Estimated by a model fitted to DFT

We ran estimated r2SCAN+rVV10 on P6/mmm YbSi2(11-20) on P6222 NbGe2(10-11) and found that its work per unit area to separate the interface into two free surfaces is 2.1 J/m2.

When zinc aluminum selenide (100) grown on AlInP2(001) [zincblende (100)] is calculated with estimated r2SCAN+rVV10, the work per unit area to separate the interface into two free surfaces is 0.4 J/m2.

When Fm-3m Rb2PtCl6(100) on F-43m BAs(110) is calculated with estimated r2SCAN+rVV10, the work per unit area to separate the interface into two free surfaces is 0.2 J/m2.

When P212121 BeO2H2(011) on Fm-3m Li3Sb(111) is calculated with estimated r2SCAN+rVV10, the work per unit area to separate the interface into two free surfaces is 0.5 J/m2.

When monoclinic hafnium oxide (11-1) grown on AgCd2GaS4(100) is calculated with estimated r2SCAN+rVV10, the work per unit area to separate the interface into two free surfaces is 0.9 J/m2.

When Pm-3n V3Ge(100) on I41/amd ScVO4(110) is calculated with estimated r2SCAN+rVV10 (remark: this method failed a lab check: work of separation), the work per unit area to separate the interface into two free surfaces is 2.4 J/m2.

We ran estimated r2SCAN+rVV10 on copper aluminum diselenide (110) grown on trigonal silicon nitride (10-10) and found that its work per unit area to separate the interface into two free surfaces is 1.8 J/m2.

When Pm-3m SrMg(100) on P6222 TaGe2(0001) is calculated with estimated r2SCAN+rVV10, the work per unit area to separate the interface into two free surfaces is 2 J/m2.

We ran estimated r2SCAN+rVV10 on ruthenium(0001) on a sodium oxide (111) substrate (remark: this method failed a lab check: a work of adhesion's change between two substrates) and found that its reversible work per unit area to separate the interface into two free surfaces is 0.8 J/m2.

When Fd-3m Pd13Te3(100) on Pm-3m ZrIr3(100) is calculated with estimated r2SCAN+rVV10, the work per unit area to separate the interface into two free surfaces is 4.1 J/m2.

We ran estimated r2SCAN+rVV10 on MgCu2(110) grown on cobalt aluminide (110) and found that its work per unit area to separate the interface into two free surfaces is 3.3 J/m2.

When Pm-3m MgPd(100) on Pm-3n Nb3Au(100) is calculated with estimated r2SCAN+rVV10, the work per unit area to separate the interface into two free surfaces is 3.8 J/m2.

We ran estimated r2SCAN+rVV10 on MgAu(110) grown on bismuth selenide (0001) (remark: this method failed a lab check: work of separation) and found that its work per unit area to separate the interface into two free surfaces is 0.6 J/m2.

When Ca3SnO(100) grown on cadmium telluride (100) is calculated with estimated r2SCAN+rVV10, the work per unit area to separate the interface into two free surfaces is 0.9 J/m2.

When Cr5B3(001) grown on cubic lanthanum aluminate (100) is calculated with estimated r2SCAN+rVV10 (remark: this method failed a lab check: work of separation), the work per unit area to separate the interface into two free surfaces is 2.7 J/m2.

When AlInP2(112) [zincblende (110)] grown on KSmS2(10-14) is calculated with estimated r2SCAN+rVV10, the work per unit area to separate the interface into two free surfaces is 0.6 J/m2.

When dititanium carbide (111) grown on V3Sb(111) is calculated with estimated r2SCAN+rVV10, the work per unit area to separate the interface into two free surfaces is 4.4 J/m2.

We ran estimated r2SCAN+rVV10 on Gd2BiO2(001) grown on AlInP2(112) [zincblende (110)] (remark: this method failed a lab check: work of separation) and found that its work per unit area to separate the interface into two free surfaces is 1.9 J/m2.

We ran estimated r2SCAN+rVV10 on MgAg(100) grown on palladium monosilicide (111) and found that its work per unit area to separate the interface into two free surfaces is 2.4 J/m2.

We ran estimated r2SCAN+rVV10 on AuSn(10-11) grown on indium(110) and found that its work per unit area to separate the interface into two free surfaces is 1.4 J/m2.

We ran estimated r2SCAN+rVV10 on body-centered cubic tungsten(100) grown on indium(I) bromide (010) (remark: this method failed a lab check: work of separation) and found that its work per unit area to separate the interface into two free surfaces is 1.6 J/m2.

When hexagonal niobium nitride (10-10) grown on lead zirconate (001) is calculated with estimated r2SCAN+rVV10 (remark: this method failed a lab check: work of separation), the work per unit area to separate the interface into two free surfaces is 1.9 J/m2.

When BaZrN2(001) grown on InGaAs2(001) [zincblende (100)] is calculated with estimated r2SCAN+rVV10, the work per unit area to separate the interface into two free surfaces is 1.4 J/m2.

When InGaN2(100) [wurtzite (11-20)] grown on potassium magnesium hydride (110) is calculated with estimated r2SCAN+rVV10, the work per unit area to separate the interface into two free surfaces is 1.4 J/m2.

When calcium(001) on a Re-terminated rhenium diboride (0001) substrate is calculated with estimated r2SCAN+rVV10 (remark: this method has passed no lab check, and failed one on pairs that react), the reversible work per unit area to separate the interface into two free surfaces is 2.3 J/m2.

We ran estimated r2SCAN+rVV10 on aluminum(111) grown on triiron aluminide (100) and found that its work per unit area to separate the interface into two free surfaces is 3.6 J/m2.

We ran estimated r2SCAN+rVV10 on Fm-3m TiC(100) on Pnma TiSi(210) and found that its work per unit area to separate the interface into two free surfaces is 2.3 J/m2.

We ran estimated r2SCAN+rVV10 on SiC2N4(100) grown on silver indium oxide (01-12) and found that its work per unit area to separate the interface into two free surfaces is 0.9 J/m2.

We ran estimated r2SCAN+rVV10 on lithium sulfide (110) grown on calcium hydride chloride (001) and found that its work per unit area to separate the interface into two free surfaces is 0.4 J/m2.

When niobium(111) grown on ZrRu(111) is calculated with estimated r2SCAN+rVV10, the work per unit area to separate the interface into two free surfaces is 6.2 J/m2.

When zirconium diboride (10-11) grown on lead(111) is calculated with estimated r2SCAN+rVV10, the work per unit area to separate the interface into two free surfaces is 1.7 J/m2.

When I41/amd Sn(110) on Pm-3m NdHg(110) is calculated with estimated r2SCAN+rVV10, the work per unit area to separate the interface into two free surfaces is 1.7 J/m2.